crystal	space group	functional	F_vib(50 K) [meV per atom]
triclinic SrLa2Al2Se6S2	P-1	ML-r2SCAN+rVV10	30.7
tetragonal BeZnGe2As4	I-4	ML-r2SCAN	40.5
orthorhombic Rb2NiCo2S4 (rubidium nickel cobalt sulfide)	Fmmm	ML-r2SCAN	34.7
monoclinic ZnGeO2	C2/m	ML-r2SCAN	55.3